Estimated by a model fitted to DFT

| compound | method | remark | W_sep [J m⁻²] |
|---|---|---|---|
| InSe(0001) (P6_3/mmc) on top of Cs2S3(110) | surrogate r2SCAN+rVV10 | - | 0.21 |
| NbPd3(001) on top of LaCuOSe(101) | surrogate r2SCAN+rVV10 | this method failed a lab check: work of separation | 2.33 |
| ScSe(100) on top of FeP2(101) | surrogate r2SCAN+rVV10 | this method failed a lab check: work of separation | 2.17 |
| InAs(111)A on top of CaAgAs(10-10) | surrogate r2SCAN+rVV10 | - | 1.26 |